Estimates, from a fitted model

# ML-estimated heat conductivity [W/(m K)]; ML-estimated hardness [GPa]; ML-estimated enthalpy of formation [eV/atom]; ML-estimated average atomic volume [Å³ per atom]; ML-estimated Debye θ [K]
Rb2Cr2Se9 | 0.86 1.32 -0.67 28.2 161
Pr₂TlS₃ | 1.08 1.96 -1.9 26.2 210
BiRbTe₂ | 0.68 0.75 -0.61 38.0 157
CoSn₃ (No. 204) | 13.9 3.44 -0.11 20.9 273
Cu₃NbTe₃.₉Se₀.₁ | 2.90 2.91 -0.35 25.8 214
Hf₀.₃₂Nb₀.₆₈B₂ | 82 22.9 -0.9 9.17 779
Sr₃InAs₃ | 1.21 3.10 -1.1 29.2 239
KHgBi | 1.08 0.74 -0.34 34.9 120
CaCu₃O₄ (No. 223) | 5.6 6.9 -1.4 10.84 432
Cs₃P₃PdSe₉S | 0.68 1.10 -0.70 31.6 133
Tl₀.₉₅Cs₀.₀₅Cl | 0.440 0.158 -1.1 30.3 134
CaAg₇Se₁₂P₃ | 0.267 1.35 -0.36 23.9 165
Sr₅B₂As₆ | 1.70 3.39 -0.9 27.3 235
HfC0.5Si0.5 | 30.0 6.8 -0.9 15.12 410
magnesium germanium arsenide | 8.4 5.5 -0.34 24.3 296
K0.2Sr0.8Y3F10 (Fm-3m) | 2.48 3.08 -4.4 13.51 413
BaGeSe2Te | 0.65 1.84 -1.1 31.9 167
Rb₂AgBiBr₆ | 0.366 0.66 -1.2 35.2 139
Hg0.5Cd0.5Te (F-43m) | 1.40 0.460 -0.32 33.7 144
Mo₂W₂S₁₄Pd₃ | 8.5 3.15 -0.58 19.77 226
CaIn₁₀P₆ (No. 62) | 1.56 3.00 -0.31 24.3 233
V₁.₆P₀.₄O₅ | 2.70 6.4 -2.4 12.66 463
Ba4SbAgSe5S | 0.451 1.82 -1.6 30.0 196
YTiP | 11.3 7.2 -1.2 19.29 399
Na₅AlY₂F₁₄ | 1.75 2.12 -3.7 12.84 396
Fe₁.₉₃Mg₀.₀₇SiO₄ | 2.96 6.8 -2.2 10.83 517
NaGa₅Se₈ | 1.39 3.18 -0.9 25.1 217
CaCu₃Br₈ | 1.26 1.18 -0.9 27.1 143
Bi₄Ru₃O₁₂ | 3.02 7.5 -1.2 12.64 367
ZnCl | 2.77 0.69 -1.2 24.3 183
Sc1.2Al0.8Ge2O7 | 6.1 10.3 -2.8 11.92 575
SbCeS₂O | 0.91 2.63 -1.9 21.3 256